Values estimated by a neural network for possibly hypothetical materials (not simulated directly):

triclinic MgCa$_{3}$Te$_{2}$S$_{9}$ (P1) by ML-r²SCAN -> κ$_{L}$ (avg., isotopically pure, 300 K, r2SCAN-BTE) 0.89 W/(m K)
Co(0001)/CoSi(001) by ML-r2SCAN+rVV10 (remark: this method failed a lab check) -> W$_{sep}$ 3.87 J/m2
Mn$_{2}$SbTe$_{2}$ bilayer by ML-r2SCAN+rVV10 (remark: this method failed a lab check) -> work of separation W$_{sep}$ 0.441 J/m2
monoclinic InLaSrSeS$_{3}$ (Cc) by ML-r2SCAN+rVV10 -> hole effective mass m$_{p}$* 0.99 m₀